Sr5Ge3 in contact with AlGaN2 (000-1)
functional: ML-r²SCAN with HSE06 band edges
remark: this method failed a lab check
hole barrier: 1.47 eV

VPt3 in contact with Cd2SeTe (001)
functional: ML-r²SCAN with HSE06 band edges
remark: this method failed a lab check
hole barrier: 0.87 eV

Zr3Au in contact with InAlP2 (110)
functional: ML-r²SCAN with HSE06 band edges
remark: this method failed a lab check
hole barrier: 1.33 eV

CoSi in contact with GaN (0001)
functional: ML-r²SCAN with HSE06 band edges
remark: this method failed a lab check
hole barrier: 2.34 eV

TaAl3 in contact with GaN (0001)
functional: ML-r²SCAN with HSE06 band edges
remark: this method failed a lab check
hole barrier: 2.47 eV

FeCo2Si on Si(001)
functional: ML-r²SCAN with HSE06 band edges
remark: this method failed a lab check
hole barrier: 0.56 eV

Pt3Pb on InAlP2(110)
functional: ML-r²SCAN with HSE06 band edges
remark: this method failed a lab check
hole barrier: 1.02 eV

Nb3In in contact with Ge (111)
functional: ML-r²SCAN with HSE06 band edges
remark: this method failed a lab check
hole barrier: 0.11 eV

HfRh3 in contact with InAlP2 (001)
functional: ML-r²SCAN with HSE06 band edges
remark: this method failed a lab check
hole barrier: 1.14 eV

ScZn in contact with β-Ga2O3 (001)
functional: ML-r²SCAN with HSE06 band edges
remark: this method failed a lab check
hole barrier: 4.32 eV

PdGe on GaN(000-1)
functional: ML-r²SCAN with HSE06 band edges
remark: this method failed a lab check
hole barrier: 1.85 eV

ZrNi2Ga in contact with Si (110)
functional: ML-r²SCAN with HSE06 band edges
remark: this method failed a lab check
hole barrier: 0.71 eV